These notes report only estimates from a machine-learned model of what the named methods would give, not calculations or measurements. Some random noise has been added.

The surrogate r2SCAN+rVV10 result for the interfacial work of separation of the Sn(100)-on-ZrN(110) interface carrying S at 1.20 monolayer coverage (remark: this method has passed no lab check, and failed one on pairs that react) is 0.76 J/m².
Checked the surrogate r2SCAN meta-GGA relaxed film-substrate work of separation for the Rh(111)/tetragonal zirconia-structured HfO$_{2}$(001) junction incorporating H impurities at 7.9e14 cm⁻² (remark: not checked against measurements) and got 0.3 J/m².
At the surrogate r2SCAN+rVV10 level, the relaxed work of adhesion for Ba(110) on N-terminated Ti$_{3}$AlN(001) with 1.3e15 Mn atoms per square centimetre where the two meet (remark: this method has passed no lab check, and failed one on pairs that react) is 2.3 J/m².
Applied to TiN(001) on Si-terminated V$_{3}$Si(111) with a sheet density of 7.9e14 Mn atoms per cm² where the two meet (remark: this method has passed no lab check, and failed one on pairs that react), surrogate r2SCAN+rVV10 gives the work of separation as 3.08 J/m².
Based on surrogate r2SCAN+rVV10, the separation energy per unit area (after relaxation, impurity kept on the side that minimizes the energy) for the Mo(110)-on-Mo-terminated SrMoO$_{3}$(001) interface carrying F at a coverage of 0.44 ML (remark: this method has passed no lab check, and failed one on pairs that react) is estimated at 1.6 J/m².
The short answer is that the surrogate r2SCAN meta-GGA relaxed work of adhesion for W(110) on Pd$_{2}$Si(0001) with 0.36 ML of N trapped beneath the film (remark: not checked against measurements) is 1.8 J/m².
Within surrogate r2SCAN meta-GGA, the relaxed interfacial work of separation for Cu(111) bonded to RhSi(001) with 4.6e14 atoms/cm² of Cl in between (remark: not checked against measurements) comes to about 0.5 J/m².
Note on the Pd(001)-on-tetragonal zirconia-structured ZrO$_{2}$(101) interface carrying Cl at a dose of 9.9e14 cm^-2 (remark: this method failed a lab check: a work of adhesion's change between two substrates): work of adhesion (energy per area to part the interface into relaxed surfaces, leaving the impurity where the energy is lower) with surrogate r2SCAN+rVV10 is 0.4 J/m².
The surrogate r2SCAN meta-GGA work of adhesion (energy per area to part the interface into relaxed surfaces, leaving the impurity where the energy is lower) for the Pt(111)-on-Ta$_{3}$N$_{5}$(110) interface carrying 11.6 atoms of O per square nanometre (remark: not checked against measurements) is 0.8 J/m².
The surrogate r2SCAN meta-GGA value of the interfacial work of separation (both surfaces relaxed, impurity retained by the one that binds it more strongly) for the Au(111)-on-RuO$_{2}$(110) interface carrying O at a coverage of 1/2 ML (remark: not checked against measurements) is 0.8 J/m².
The interfacial work of separation (both surfaces relaxed, impurity retained by the one that binds it more strongly) for an interface holding O at a coverage of 0.82 ML between Li(110) and α-silicon nitride-structured Si$_{3}$N$_{4}$(0001) (remark: this method failed its lab check), according to surrogate r2SCAN+rVV10, is about 0.69 J/m².
At the surrogate r2SCAN+rVV10 level, the relaxed work of separation (cost per unit area of detaching the film, with the impurity on the more favourable face) for TiN(001) in contact with Ti-terminated TiB$_{2}$(0001) across an interface containing B at a coverage of 0.59 ML (remark: this method has passed no lab check, and failed one on pairs that react) is about 2.4 J/m².
Estimated relaxed adhesion energy (work per area to split the interface, minimized over which surface keeps the impurity) for the Na(110)/TiO2-terminated SrTiO$_{3}$(001) interface with 3/4 ML of Cl (remark: this method failed a lab check: a work of adhesion's change between two substrates) (surrogate r2SCAN+rVV10): about 1.67 J/m².
With surrogate r2SCAN meta-GGA, the interfacial work of separation (both surfaces relaxed, impurity retained by the one that binds it more strongly) for the interface between NiAl(110) and Ti$_{5}$Si$_{3}$(10$\bar{1}$0) containing 1.1e15 B atoms per square centimetre (remark: not checked against measurements) is about 2.9 J/m².
The surrogate r2SCAN+rVV10 functional places the work of separation after relaxation for a film of TiN(001) on rutile-structured TiO$_{2}$(100) with an amount of N equivalent to 0.50 ML at the interface (remark: this method failed a lab check: a work of adhesion's change between two substrates) at 0.45 J/m².
The surrogate r2SCAN+rVV10 prediction for the impurity-modified work of separation of Pt(111) on Pt-terminated PtCoO$_{2}$(0001) with 0.14 ML of C between them (remark: this method has passed no lab check, and failed one on pairs that react) is 4.8 J/m².
In the case of Ta$_{2}$O$_{5}$(111) coated with Cr(110), with a sheet density of 3.0e14 N atoms per cm² at the boundary (remark: this method failed a lab check: a work of adhesion's change between two substrates), the relaxed separation work (lower of the values for leaving the impurity on the film or on the substrate) from surrogate r2SCAN+rVV10 is 1.54 J/m².
